{"compound": "In3LaNi2Y13", "space_group": "C2/m", "method": "ML-r2SCAN", "R(450 nm) [%]": 50.3}
{"compound": "Au3Mo12Sb", "space_group": "Pmmm", "method": "ML-r2SCAN", "R(450 nm) [%]": 61.6}
{"compound": "Al2Ni2Zn3", "space_group": "C2/m", "method": "ML-r2SCAN", "R(450 nm) [%]": 55.0}
{"compound": "BaMg2ZnGe", "space_group": "I4mm", "method": "ML-r2SCAN", "R(450 nm) [%]": 50.1}
{"compound": "Mg6Rh5Pt", "space_group": "Immm", "method": "ML-r2SCAN", "R(450 nm) [%]": 53.7}
{"compound": "CIn5S4", "space_group": "I4/mmm", "method": "ML-r2SCAN+rVV10", "R(450 nm) [%]": 32.4}
{"compound": "CuPtRhTa", "space_group": "I-4m2", "method": "ML-r2SCAN", "R(450 nm) [%]": 53.9}
{"compound": "AgAlCaSr", "space_group": "F-43m", "method": "ML-r2SCAN", "R(450 nm) [%]": 51.3}